| Compound | Space group | Case | Method | Remark | Result |
|---|---|---|---|---|---|
| Mg₂In₂O₅ | Pnma, No. 62 | - | ML-DFT-r2SCAN | - | elastic stiffness C13 93 GPa |
| SrMg₃SnN₄ | I4₁/a, No. 88 | Al substituting for Sn (Al_Sn), Δμ at the growth limit of lowest defect ΔH_f | ML-r2SCAN with HSE06 band edges | further charges may be stable | formation energy E_f of the defect with charge 0 for a Fermi level at the top of the valence band 1.25 eV |
| Ba2MoO4 | P-62m | neutral O vacancy | ML-DFT-r2SCAN | - | vacancy-induced Δμ_tot 0.016 Bohr magnetons |
| Sr₂NpN₃ | C2/m, No. 12 | neutral vacancy on the N sublattice (V_N) | ML-r2SCAN+rVV10 | - | vacancy-induced Δμ_tot 1.574 Bohr magnetons |
| RuFeO₅ | Pmmm, No. 47 | - | ML-r2SCAN+rVV10 | - | spin polarization ratio at the Fermi energy (absolute value) 1.1 % |
| Tb₈Pt₃Te₄S | R-3m, No. 166 | - | ML-DFT-r2SCAN | - | optical reflectivity R at 650 nm 23.0 % |
| V₆Mn₅Sn | Immm, No. 71 | - | ML-DFT-r2SCAN | - | rms electron group velocity at E_F 3.19 ×10⁵ m/s |
| Ag₂HgGeTeS₃ | R3, No. 146 | - | ML-DFT-r2SCAN | - | universal anisotropy index (5G_V/G_R + K_V/K_R − 6) 0.76 |
| Cs₂KNdF₆ | P2₁/c, No. 14 | neutral vacancy on the F sublattice (V_F), at the F-rich extreme | ML-DFT-r2SCAN | - | unrelaxed formation energy E_f 6.4 eV |
| Na₂NiSe₂ | Pbam, No. 55 | - | ML-DFT-HSE06 | - | predicted minimum direct band gap with spin-orbit coupling 2.26 eV |
| SrTaSbO₆ | P-31c, No. 163 | - | ML-DFT-r2SCAN | - | I_IR of the strongest band 2741 km/mol |
| BaCo₂Se₃ | Pmc2₁, No. 26 | (010) facet | ML-r2SCAN+rVV10 | - | mean of the two principal surface stresses (tension positive) 0.19 N/m |